ML-r2SCAN meta-GGA predicts that intermetallic Ba₂Rh₇ (space group #166) has an estimated band-gap energy of 0.00 eV. ML-r2SCAN meta-GGA predicts that Fe₉Co₂₇Bi₄As₈ (iron cobalt bismuth arsenide) (space group #15) has an estimated band-gap energy of 0.00 eV. ML-r2SCAN meta-GGA predicts that Ta₉Mn₂VC₆ (tantalum manganese vanadium carbide) (space group #166) has an estimated band-gap energy of 0.00 eV. ML-r2SCAN meta-GGA predicts that Ti₃Cd₂N (titanium cadmium nitride) (space group #213) has an estimated band-gap energy of 0.00 eV. ML-r2SCAN meta-GGA predicts that AcIr₆Ge₄ (actinium iridium germanide) (space group #187) has an estimated band-gap energy of 0.00 eV. ML-r2SCAN meta-GGA predicts that intermetallic Y₆In₂Ga (space group #189) has an estimated band-gap energy of 0.00 eV. ML-optB86b-vdW predicts that TlCrSeO₆ (space group #149) has an estimated band-gap energy of 0.00 eV. ML-r²SCAN+U gives CuNiO₂ (copper nickel oxide) (space group #148) an estimated band-gap energy of 1.27 eV. ML-r2SCAN meta-GGA predicts that intermetallic Ca₃La₂Pd₂ (space group #12) has an estimated band-gap energy of 0.00 eV. ML-r²SCAN+rVV10 gives NiSn₁₅Te₁₆ (nickel tin telluride) (space group #160) an estimated band-gap energy of 0.00 eV. ML-r²SCAN+rVV10 predicts that NaCa₂LaNi₃Se₇ (space group #10) has an estimated band-gap energy of 0.21 eV. ML-r2SCAN meta-GGA gives TiIn₂Ge (titanium indium germanide) (space group #59) an estimated band-gap energy of 0.00 eV.